Estimated by a model fitted to DFT

compound	space group	system	theory	remark	(0/+) defect level above the top of the valence band [eV]
rutile SnO2	P42/mnm	Fe on Sn's site next to Fe on Sn's site	ML-estimated HSE06	shallow levels aren't counted	1.07